# ML estimates for known or invented materials (not first-principles results)

When Ni3Sc4 [R-3m, no. 166] is calculated with ML-r2SCAN, the slope of ln(magnetic moment) vs. ln(volume) is 2.43.

We ran ML-r2SCAN on BCo6Mg2 [Fm-3m, no. 225] and found that its slope of ln(magnetic moment) vs. ln(volume) is 0.88.

When Al20Cr2La [Fd-3m, no. 227] is calculated with ML-r2SCAN, the slope of ln(magnetic moment) vs. ln(volume) is 3.39.

We ran ML-r2SCAN on MnZnRhMg [Pmmm] and found that its slope of ln(magnetic moment) vs. ln(volume) is 0.45.

We ran ML-r²SCAN+U on Mn2O6SrTi [I4mm, no. 107] and found that its slope of ln(magnetic moment) vs. ln(volume) is 0.25.

We ran ML-r²SCAN+rVV10 on AgO6P2V [P1, no. 1] and found that its slope of ln(magnetic moment) vs. ln(volume) is 0.05.

When Cr4Nb7Ta7V3Zn7 [P4/nmm, no. 129] is calculated with ML-r2SCAN, the slope of ln(magnetic moment) vs. ln(volume) is 3.93.

When Ba6Ni5O18P2Ru [P-1, no. 2] is calculated with ML-r²SCAN+U, the slope of ln(magnetic moment) vs. ln(volume) is 0.14.

We ran ML-r²SCAN+U on Ni2O7Ti3 [Cmc21, no. 36] and found that its slope of ln(magnetic moment) vs. ln(volume) is 0.27.

We ran ML-r2SCAN on Au4Co3 [C2/m, no. 12] and found that its slope of ln(magnetic moment) vs. ln(volume) is 0.36.

We ran ML-r2SCAN on CoIn5Ir4 [P4/mmm, no. 123] and found that its slope of ln(magnetic moment) vs. ln(volume) is 1.81.

We ran ML-r2SCAN on GaMg2MnRu4 [Pmn21, no. 31] and found that its slope of ln(magnetic moment) vs. ln(volume) is 1.29.